Estimates for ideal, clean interfaces

- P63/mmc BN(0001) on Cmcm Ca3VN3(010): ML-r2SCAN+rVV10 ideal work of separation 0.4 J m⁻²
- CdAs2 (110) (I4122)/Te2SO7 (110) (Pmn21) stack: ML-r2SCAN+rVV10 ideal work of separation 0.7 J m⁻²